Ca<sub>7</sub>Hf<sub>3</sub>V<sub>2</sub>N<sub>12</sub> (No. 12), nitrogen vacancy (Vac<sub>N</sub>) by ML-r2SCAN with HSE06 band edges (remark: further charges may be stable) => transition level above valence band (0/-1) 1.84 eV
CuNi(SO4)2 (P21/c) by ML-hybrid DFT (HSE06) => electronic permittivity 3.01
TiO<sub>2</sub> (No. 14), aluminum substituting for titanium (Al<sub>Ti</sub>) by ML-r2SCAN with HSE06 band edges (remark: further charges may be stable) => transition level above valence band (0/-1) 0.60 eV
LiScRuTe (No. 82) by ML-DFT (r2SCAN) => mean lattice thermal conductivity with one isotope of each element at 300 K by the Boltzmann equation in r2SCAN 7.0 W/(m K)